# Output of a DFT surrogate for known or invented materials

[ML-DFT-HSE06] MgAu2TeS4 [I-4]: estimated least direct gap = 1.14 eV
[ML-DFT-r2SCAN] Cd3Po2S [P3m1]: estimated least direct gap = 0.09 eV
[ML-DFT-r2SCAN] Li8PtO6 [No. 148]: estimated least direct gap = 2.86 eV
[ML-r2SCAN+U] Na8MnNi2PtO12 [Amm2]: estimated least direct gap = 0.41 eV
[ML-r2SCANh] Zr2ON2 [No. 12]: estimated least direct gap = 2.93 eV
[ML-r2SCAN+rVV10] SiV4S8 [No. 216]: estimated least direct gap = 0.37 eV
[ML-DFT-r2SCAN] Ba3Tb2O5Cl2 [I4/mmm] (remark: 4f levels left out): estimated least direct gap = 4.17 eV
[ML-DFT-HSE06] Cs2Ba3W3Re2O20 [Cc]: estimated least direct gap = 4.16 eV
[ML-DFT-HSE06] SrBiGa3O7 [No. 194]: estimated least direct gap = 4.09 eV
[ML-DFT-HSE06] half-Heusler ThRhSb: estimated least direct gap = 1.43 eV
[ML-r2SCANh] AgHgGaTe3 [Cm]: estimated least direct gap = 0.53 eV
[ML-r2SCAN+rVV10] H4C7N3OF5 [No. 9]: estimated least direct gap = 3.40 eV